C12H8CdI2N2 (space group #15) | ML-hybrid DFT (HSE06) | estimated bandgap energy: 2.9 eV
Cs1 H1 (space group #63) | ML-hybrid DFT (HSE06) | estimated bandgap energy: 3.3 eV
BaSn3O4 (space group R3m) | ML-DD-RSH-CAM with spin-orbit coupling | estimated bandgap energy: 2.6 eV
Bi1 Ge3 La1 Se7 Sr4 Te4 (space group #8) | ML-hybrid DFT (HSE06) | estimated bandgap energy: 1.3 eV
Ba1 Co1 O2 (space group #62) | ML-hybrid DFT (HSE06) | estimated bandgap energy: 3.2 eV
Au1 Ce1 Na2 Se4 (space group #143) | ML-hybrid DFT (HSE06) | estimated bandgap energy: 0.0 eV
K2CdHgP2 (space group I-4c2) | ML-G0W0 with spin-orbit coupling | estimated bandgap energy: 0.7 eV
Ag2 Cd1 Ge1 Se2 Te2 (space group #1) | ML-GW (G0W0@r²SCAN) | estimated bandgap energy: 0.9 eV
Cu1 H6 Ir1 Li2 (space group #164) | ML-hybrid DFT (HSE06) | estimated bandgap energy: 2.2 eV
Cu1 Mn3 Ni2 O24 V6 (space group #1) | ML-hybrid DFT (HSE06) | estimated bandgap energy: 2.1 eV
GeTi2V2S8 (space group Imm2) | ML-hybrid DFT (HSE06) | estimated bandgap energy: 0.8 eV
Ba3Sn2HPtCl3O6 (space group C2/c) | ML-hybrid DFT (HSE06) | estimated bandgap energy: 3.4 eV
B2 Be1 Mg1 O5 (space group #2) | ML-hybrid DFT (HSE06) | estimated bandgap energy: 7.7 eV
Ba3CaMg4F16 (space group Cm) | ML-DD-r²SCANH with spin-orbit coupling | estimated bandgap energy: 11.3 eV
Ca4Nb6O19 (space group I23) | ML-hybrid DFT (HSE06) | estimated bandgap energy: 3.6 eV
CH4V(HPO3)2 (space group #150) | ML-hybrid DFT (HSE06) | estimated bandgap energy: 4.5 eV
As1 Au2 Sb1 Te2 (space group #14) | ML-hybrid DFT (HSE06) | estimated bandgap energy: 0.3 eV
In2Ga4Sn3S3 (space group C2) | an ML model of an optimally tuned hybrid with spin-orbit coupling | estimated bandgap energy: 0.6 eV
O6 Pd1 Y3 (space group #148) | ML-hybrid DFT (HSE06) | estimated bandgap energy: 2.5 eV
CdSbBr (space group P21/m) | ML-hybrid DFT (HSE06) | estimated bandgap energy: 1.2 eV
O2 Sb2 U1 Y1 Zn2 (space group #99) | ML-hybrid DFT (HSE06) | estimated bandgap energy: 0.5 eV
Ba2 Si1 Te5 (space group #62) | ML-hybrid DFT (HSE06) | estimated bandgap energy: 0.9 eV
Rb4 S18 Sb6 Th2 (space group #2) | ML-hybrid DFT (HSE06) | estimated bandgap energy: 2.4 eV
Br10 Fr1 Rb8 Tl1 (space group #2) | ML-hybrid DFT (HSE06) | estimated bandgap energy: 4.8 eV
Fe3Co9P8O32 (space group P21/m) | ML-hybrid DFT (HSE06) | estimated bandgap energy: 2.7 eV
Ag1 Au1 In1 O4 Sc1 (space group #11) | ML-DD-r²SCANH with spin-orbit coupling | estimated bandgap energy: 2.4 eV
Al1 Ba3 O5 (space group #140) | ML-hybrid DFT (HSE06) | estimated bandgap energy: 0.0 eV
C12H8N6O2S (space group #15) | ML-hybrid DFT (HSE06) | estimated bandgap energy: 3.2 eV
Al1 Bi1 Fe2 O8 Si1 (space group #82) | ML-hybrid DFT (HSE06) | estimated bandgap energy: 3.7 eV
C2 Sb2 Ta1 Ti2 (space group #214) | ML-hybrid DFT (HSE06) | estimated bandgap energy: 0.0 eV
ZnGaAlF6 (space group P312) | ML-hybrid DFT (HSE06) | estimated bandgap energy: 5.5 eV
CuZn2TeO6 (space group Ibca) | ML-hybrid DFT (HSE06) | estimated bandgap energy: 3.4 eV